Surrogate-model predictions

Substitutional P on the N sublattice next to a Co interstitial in wurtzite GaN was studied in ML-predicted HSE06, where its binding energy (positive if they attract) (Fermi level at the valence band's top) equals 0.34 eV. The nearest-neighbour configuration of Na occupying one Zr site and Al at a site normally held by Hf in HfZrO4 [Pc] (an ordered alloy) was studied in ML-estimated HSE06, where its binding energy (positive if they attract) (Fermi level at mid-gap) equals -0.1 eV. The first-neighbour pair formed by In on the B sublattice and O at a site normally held by N in bulk hexagonal BN was studied in ML-HSE06, where its energy lowering upon pairing, In_B(0) + O_N(0) → In_B–O_N(0) equals 3.07 eV. Se on O's site next to interstitial F in baddeleyite-type HfO2 was studied in ML-predicted HSE06, where its binding energy (positive if they attract) (Se_O(+2) + F_i(-1) → Se_O–F_i(+1)) equals 1.8 eV.